## melt-quenched amorphous Si₀.₅₂La₀.₂₇Ti₀.₂₁O₁.₈₆₅
ML-r2SCAN results
remark: a learned potential made the glass
zero-frequency dielectric constant: 12

## melt-quenched amorphous Hf₀.₅₄Si₀.₃₂Ta₀.₁₄O₂.₀₇
ML-r2SCAN results
remark: a learned potential made the glass
zero-frequency dielectric constant: 12

## amorphous Si68Na32 oxide
ML-r2SCAN results
remark: a learned potential made the glass
zero-frequency dielectric constant: 5.3

## melt-quenched amorphous Ga₀.₆₅In₀.₁₉Sr₀.₀₉Zn₀.₀₇O₁.₄₂
ML-r2SCAN results
remark: a learned potential made the glass
zero-frequency dielectric constant: 12

## melt-quenched amorphous Ba₀.₇₃B₀.₂₇O₁.₁₃₅
ML-r2SCAN results
remark: a learned potential made the glass
zero-frequency dielectric constant: 14

## melt-quenched amorphous Ge₀.₃₁As₀.₀₅Te₀.₂₄Se₀.₄
ML-r2SCAN results
remark: a learned potential made the glass
zero-frequency dielectric constant: 14

## amorphous ZrO2-SiO2-Al2O3-TiO2 (molar ratio 67:17:6.4:9.6)
ML-r2SCAN results
remark: a learned potential made the glass
zero-frequency dielectric constant: 18

## melt-quenched amorphous Si₀.₈Sr₀.₁₁B₀.₀₉O₁.₈₄₅
ML-r2SCAN results
remark: a learned potential made the glass
zero-frequency dielectric constant: 4.9

## amorphous Ba35Te65
ML-r2SCAN results
remark: a learned potential made the glass
zero-frequency dielectric constant: 20

## melt-quenched amorphous Sn₀.₅₄Zn₀.₃₁Ge₀.₁₅O₁.₆₉
ML-r2SCAN results
remark: a learned potential made the glass
zero-frequency dielectric constant: 14

## melt-quenched amorphous Sn₀.₂₁Sb₀.₀₉Te₀.₅₈Se₀.₁₂
ML-r2SCAN results
remark: a learned potential made the glass
zero-frequency dielectric constant: 40

## amorphous La27Ni27Ti26Ge20 oxide
ML-r2SCAN results
remark: a learned potential made the glass
zero-frequency dielectric constant: 18

## melt-quenched amorphous SiAlOxNy (Si:Al = 92:8, O:N = 66:34)
ML-r2SCAN results
remark: a learned potential made the glass
zero-frequency dielectric constant: 5.6

## melt-quenched amorphous Al₀.₄₈Si₀.₃₁B₀.₂₁O₁.₆₅₅
ML-r2SCAN results
remark: a learned potential made the glass
zero-frequency dielectric constant: 5.5

## melt-quenched amorphous Ta₀.₉₆Zn₀.₀₄O₂.₄₄
ML-r2SCAN results
remark: a learned potential made the glass
zero-frequency dielectric constant: 19

## amorphous Ag34Ge10Te56
ML-r2SCAN results
remark: a learned potential made the glass
zero-frequency dielectric constant: 28